Estimated by a model fitted to DFT

With surrogate r²SCAN+rVV10, we obtain for Pm-3n Nb3Te(110) on P63/mmc LiO(11-20) (remark: this method failed a lab check: work of separation) an ideal work of separation (W_sep) of 6.9 J m-2.
Calculations on P4/mmm FePt(001) on I4/mmm Ba2ZrS4(001) with surrogate r²SCAN+rVV10 (remark: this method failed a lab check: work of separation) yield an ideal work of separation (W_sep) of 1.5 J m-2.
With surrogate r²SCAN+rVV10, we obtain for orthorhombic PtF4 (110) covered by cubic CeO2 (111) an ideal work of separation (W_sep) of 1 J m-2.
With surrogate r²SCAN+rVV10, we obtain for pyrochlore La2Sn2O7 (100) covered by tetragonal MnGa (001) (remark: this method failed a lab check: work of separation) an ideal work of separation (W_sep) of 2.5 J m-2.
Calculations on hexagonal WN (0001) covered by cubic YPt3 (110) with surrogate r²SCAN+rVV10 yield an ideal work of separation (W_sep) of 5.3 J m-2.
Calculations on cubic LaS (100) covered by TaN (11-20) [P-6m2] with surrogate r²SCAN+rVV10 yield an ideal work of separation (W_sep) of 2.2 J m-2.
Calculations on R-3m RbHoO2(0001) on Cmcm KCuO2(110) with surrogate r²SCAN+rVV10 yield an ideal work of separation (W_sep) of 0.6 J m-2.
With surrogate r²SCAN+rVV10, we obtain for hexagonal Pt2Ge (11-21) covered by β-Co (100) an ideal work of separation (W_sep) of 3.7 J m-2.
With surrogate r²SCAN+rVV10, we obtain for rhombohedral ZnGeO3 (0001) covered by α-Ga (001) (remark: this method failed a lab check: work of separation) an ideal work of separation (W_sep) of 0.8 J m-2.
Calculations on orthorhombic Ba3P4 (100) covered by monoclinic ZrTe3 (001) with surrogate r²SCAN+rVV10 (remark: this method failed a lab check: work of separation) yield an ideal work of separation (W_sep) of 0.7 J m-2.
Calculations on P63/m Nb3Se4(10-10) on P63/mcm Zr5Si3(10-10) with surrogate r²SCAN+rVV10 yield an ideal work of separation (W_sep) of 2.3 J m-2.
With surrogate r²SCAN+rVV10, we obtain for hexagonal MoS2 (0001) covered by cubic Xe (111) an ideal work of separation (W_sep) of 0.2 J m-2.